# ML estimates (not simulated directly)

Task: estimate the ML-r²SCAN+rVV10 with HSE06 band edges result for the cubic BaSnO3(100)/monoclinic V2Se9(110) heterointerface.
Answer: valence offset (film less substrate) -1.76 eV

Task: estimate the ML-r²SCAN+rVV10 with HSE06 band edges result for Fd-3m Ag2MoO4(111) on Fm-3m PbTe(100).
Answer: valence offset (film less substrate) -1.24 eV

Task: estimate the ML-r²SCAN+rVV10 with HSE06 band edges result for the tetragonal BaMoO4(001)/tetragonal InGaP2(112) [zincblende (110)] heterointerface.
Answer: valence offset (film less substrate) -3.68 eV

Q: What does ML-r²SCAN+rVV10 with HSE06 band edges give for Fm-3m K2Te(111) on Fm-3m Mg2Sn(111)?
A: The valence offset (film less substrate) is -2.52 eV.

Q: What does ML-r²SCAN+rVV10 with HSE06 band edges give for the tetragonal Ba2ZnN2(110)/trigonal SiO2(10-10) heterointerface?
A: The valence offset (film less substrate) is 3.53 eV.

Q: What does ML-r²SCAN+rVV10 with HSE06 band edges give for the cubic CdF2(111)/rhombohedral Al2O3(0001) heterointerface?
A: The valence offset (film less substrate) is -2.08 eV.

Q: What does ML-r²SCAN+rVV10 with HSE06 band edges give for the tetragonal PtS(110)/cubic C(110) heterointerface, lattice match 2?
A: The valence offset (film less substrate) is 0.67 eV.

Task: estimate the ML-r²SCAN+rVV10 with HSE06 band edges result for the cubic CdF2(110)/trigonal La2O3(0001) heterointerface.
Answer: valence offset (film less substrate) -2.84 eV

Q: What does ML-r²SCAN+rVV10 with HSE06 band edges give for Fm-3m Li2O(111) on Fddd Ag2SO4(001)?
A: The valence offset (film less substrate) is 0.41 eV.

Task: estimate the ML-r²SCAN+rVV10 with HSE06 band edges result for the rhombohedral NaTmS2(10-14)/tetragonal CuAlSe2(101) heterointerface (remark: 4f levels left out).
Answer: valence offset (film less substrate) -1.10 eV

Task: estimate the ML-r²SCAN+rVV10 with HSE06 band edges result for the cubic BAs(110)/tetragonal MgF2(110) heterointerface.
Answer: valence offset (film less substrate) 6.50 eV

Q: What does ML-r²SCAN+rVV10 with HSE06 band edges give for P-3m1 MgCl2(0001) on Imma Zn2SnO4(001) [spinel (100)]?
A: The valence offset (film less substrate) is -2.64 eV.

Task: estimate the ML-r²SCAN+rVV10 with HSE06 band edges result for the orthorhombic Sc2Se3(001)/SiO2(100) [P41212] heterointerface.
Answer: valence offset (film less substrate) 3.28 eV

Q: What does ML-r²SCAN+rVV10 with HSE06 band edges give for the cubic CsBr(110)/tetragonal Ba4Sb2O(001) heterointerface?
A: The valence offset (film less substrate) is -3.41 eV.

Task: estimate the ML-r²SCAN+rVV10 with HSE06 band edges result for the trigonal Ge2Sb2Te5(0001)/cubic CdTe(110) heterointerface.
Answer: valence offset (film less substrate) 0.69 eV

Q: What does ML-r²SCAN+rVV10 with HSE06 band edges give for the orthorhombic Ba2ZnSb2(010)/tetragonal Ca4As2O(001) heterointerface?
A: The valence offset (film less substrate) is 0.78 eV.

Q: What does ML-r²SCAN+rVV10 with HSE06 band edges give for the TiO2(112) [I41/amd]/rock-salt CdO(100) heterointerface?
A: The valence offset (film less substrate) is -1.20 eV.

Q: What does ML-r²SCAN+rVV10 with HSE06 band edges give for the SiC(110) [F-43m]/monoclinic ZrO2(11-1) heterointerface?
A: The valence offset (film less substrate) is 2.08 eV.

Task: estimate the ML-r²SCAN+rVV10 with HSE06 band edges result for the tetragonal ThOTe(001)/cubic PbSe(100) heterointerface.
Answer: valence offset (film less substrate) -0.84 eV

Q: What does ML-r²SCAN+rVV10 with HSE06 band edges give for R-3m RbTbSe2(10-14) on P3221 SiO2(10-11), fit 2 (remark: 4f levels left out)?
A: The valence offset (film less substrate) is 3.62 eV.

Q: What does ML-r²SCAN+rVV10 with HSE06 band edges give for the tetragonal Ca2ZnN2(001)/tetragonal InGaP2(112) [zincblende (110)] heterointerface, lattice match 3?
A: The valence offset (film less substrate) is 0.67 eV.

Q: What does ML-r²SCAN+rVV10 with HSE06 band edges give for the rhombohedral LaSb5O12(10-11)/cubic ZnS(110) heterointerface, lattice match 2?
A: The valence offset (film less substrate) is -1.45 eV.

Task: estimate the ML-r²SCAN+rVV10 with HSE06 band edges result for the orthorhombic AlInN2(010) [wurtzite (10-10)]/tetragonal Ba3TiS5(001) heterointerface.
Answer: valence offset (film less substrate) -0.80 eV

Q: What does ML-r²SCAN+rVV10 with HSE06 band edges give for the cubic RbI(100)/triclinic HfZrO4(001) [baddeleyite (001)] heterointerface?
A: The valence offset (film less substrate) is 1.10 eV.

Task: estimate the ML-r²SCAN+rVV10 with HSE06 band edges result for the cubic SrN2O6(100)/orthorhombic OsAs2(001) heterointerface.
Answer: valence offset (film less substrate) -4.08 eV

Q: What does ML-r²SCAN+rVV10 with HSE06 band edges give for Cmce BaSiN2(010) on Cmcm DyCl3(010) (remark: 4f levels left out)?
A: The valence offset (film less substrate) is 3.77 eV.

Task: estimate the ML-r²SCAN+rVV10 with HSE06 band edges result for the monoclinic BiO2(100)/zinc-blende ZnTe(110) heterointerface.
Answer: valence offset (film less substrate) -1.74 eV

Task: estimate the ML-r²SCAN+rVV10 with HSE06 band edges result for I-42d SiO2(001) on Pm-3m BaSnO3(100).
Answer: valence offset (film less substrate) -1.83 eV

Task: estimate the ML-r²SCAN+rVV10 with HSE06 band edges result for the tetragonal InGaSb2(001) [zincblende (100)]/cubic InAs(110) heterointerface.
Answer: valence offset (film less substrate) 0.65 eV

Task: estimate the ML-r²SCAN+rVV10 with HSE06 band edges result for the trigonal BaMg2As2(0001)/trigonal Te(10-10) heterointerface.
Answer: valence offset (film less substrate) -0.25 eV

Q: What does ML-r²SCAN+rVV10 with HSE06 band edges give for the orthorhombic InSbS3(001)/hexagonal CuI(10-10) heterointerface?
A: The valence offset (film less substrate) is -1.41 eV.

Task: estimate the ML-r²SCAN+rVV10 with HSE06 band edges result for the cubic GaAs(110)/cubic K2PdCl6(111) heterointerface.
Answer: valence offset (film less substrate) 1.60 eV